# Output of a DFT surrogate (not calculations)

Crystal, Symmetry, Case, Theory, Remark, Result
RbBSe₃, P2₁/c, substitutional C on the Se site (C_Se), ML-r2SCAN+rVV10 with HSE06 band edges, further charges may be stable, trap level E_t − E_v (0/1-) 1.3 eV
CaHgO2, R-3m, (10-110) surface, ML-r²SCAN, -, valence band maximum below the vacuum level 5.3 eV
Cu₆Mg₅ (11-1), Cm, -, ML-r²SCAN, -, specific surface energy 1.1 J/m²
I-42d CuGaS2(101) on P63/mmc BN(0001), -, -, ML-r2SCAN+rVV10 with HSE06 band edges, -, valence-band edge of CuGaS₂ above that of BN 0.9 eV